Approximate values: calculated results with some random noise added.

We report the approximate hybrid DFT (HSE06) trap depth E_c − E_t (-1/-2) for the V_Al–O_N complex in AlN as 3.54 eV.
System: the F_i–Au_Si complex in Si; functional: approximate DFT (r2SCAN); trap level E_t − E_v (0/-1): 0.69 eV.
Note on As on Si's site next to N on O's site in alpha-quartz SiO2 (P3221) (remark: the host may rearrange around As_Si–N_O(-2)): metastable trap depth E_c − E_t (-1/-2) with approximate hybrid DFT (HSE06) is 2.67 eV.
The approximate DFT (r2SCAN) result for the trap level E_t − E_v (0/-1) of the Si_Hf–La_Hf complex in monoclinic ordered Hf0.5Zr0.5O2 (Pc, no. 7, ordered alloy phase) (remark: La_Hf–Si_Hf(-1) can rearrange into a lower defect) is 0.21 eV.
Property: peak energy of the highest guest-atom jump; system: Fe migration by the vacancy mechanism in GaN (P63mc, wurtzite, on Ga's site, paired with a vacancy of Ga, charge -3, unpaired electrons: 5); approximate DFT (r2SCAN) value: about 1.73 eV.
What does approximate DFT (r2SCAN) give for the site energy when replacing germanium in the second atomic layer of Si0.5Ge0.5, with the main interface site taken as zero of gallium occupying Ge or Si lattice sites at the interface of Si0.5Ge0.5 on (001)-oriented silicon (impurity sheet density 1.69×10¹⁴ cm⁻²) (remark: the alloy is an ordered stand-in)? 0.02 eV.
The table lists the approximate DFT (r2SCAN) free energy of grain boundary segregation for Sr in the Co matrix (T = 400 K) as -3.34 eV.
Going by approximate HSE06 + SOC, the conduction band offset ΔE_c (positive if lower in the first layer) for InAs0.1875P0.75Sb0.0625/Zn0.75Cd0.25S0.4375Te0.5625 on InP(110) (remark: this method failed a lab check: barrier for electrons) should be about 0.7 eV.
Checked the approximate hybrid DFT (HSE06) 2D migration barrier in the (0 0 1) plane for Sn migration by the vacancy mechanism in ZnO (P63mc, wurtzite, on Zn's site, paired with a vacancy of Zn, charge 0) and got 1.87 eV.
System: HgCdS (Hg content 31.25%)/CdSTe (Te content 6.25%), pseudomorphic on Hg0.3125Cd0.6875S(001); functional: approximate HSE06 + SOC; conduction band offset ΔE_c (positive if lower in the first layer): 0.69 eV.
The approximate r2SCAN+rVV10 with HSE06 band edges functional places the valence band offset ΔE_v (positive if lower in the top layer) for the 2D heterostructure Mo0.25W0.75Se2/MoSeS (remark: this method failed a lab check: barrier for holes) at about -0.7 eV.
Note that the approximate r2SCAN+rVV10 work of separation W_sep for Sn (100) bonded to ZnO (11−20) (remark: this method failed a lab check: a work of adhesion's change between two substrates) is about 0.55 J/m2.
Turning to the V_O–N_O complex in A-type La2O3 (remark: N_O–v_O(+7) has rearranged away from the named sites; N_O–v_O(+7) may not be converged; the host may rearrange around N_O(+5); N_O(+5) may not be converged; a level of N_O–v_O may be missing), the approximate DFT (r2SCAN) pairing energy ((N_O-V_O)^{+7} formed from N_O^{+5} + V_O^{+2}, > 0 is attractive) amounts to about -0.7 eV.
